Estimates for ideal, clean interfaces

Crystal & Functional & Remark & Work of separation W_sep [J/m2] \\
\hline
R-3 Mo3Te4(10-11) on Pnna GeAsSe(001) & estimated r²SCAN+rVV10 & this method failed a lab check: work of separation & 0.3 \\
Fm-3m NbC(100) on Pnnm InS(010) & estimated r²SCAN+rVV10 & this method failed a lab check: work of separation & 1.1 \\